Estimates, from a fitted model

# ML-estimated microhardness [GPa]
La<sub>3</sub>Cu<sub>0.615</sub>Ag<sub>0.205</sub>S<sub>7</sub>Sn 3.8
Y<sub>0.25</sub>Al<sub>0.75</sub>H<sub>1.88</sub> 3.8
K<sub>0.9</sub>Cs<sub>0.1</sub>B<sub>5.67</sub> 22
B<sub>0.85</sub>Y<sub>0.15</sub> 25
RbTlTe<sub>3</sub>Sn 0.9
Mn<sub>3</sub>Al<sub>16</sub>Cr<sub>3</sub>Fe<sub>9</sub>Ni<sub>3</sub> 5.8
HoGe2Au 2.7
Pd<sub>0.2</sub>Ni<sub>0.8</sub> 1.3
PrO<sub>6</sub> 2.7
Ba<sub>0.8</sub>Mn<sub>0.2</sub>O (space group Fm-3m, #225) 4.0
Ta<sub>0.8</sub>Re<sub>0.2</sub> 4.7
Pr5Ni6Sb11 3.9
Mn<sub>2</sub>Pd 3.5
MgPtWO6 10
La<sub>2</sub>SnSe<sub>5</sub> 2.5
Ti0.06Ta0.94C 25
CdTe4Au 1.5
Cs<sub>2</sub>Ag<sub>2</sub>Bi<sub>2</sub>S<sub>5</sub> 1.0
Cs<sub>2</sub>P<sub>2</sub>S<sub>6</sub> 0.8
NbAlMo 8
Ba<sub>3</sub>CuTa<sub>2</sub>O<sub>9</sub> 10
Cd<sub>2</sub>Pt<sub>11</sub> 2.0
Ta<sub>0.21</sub>Zr<sub>0.79</sub>C 27
BaAl<sub>13</sub> 3.3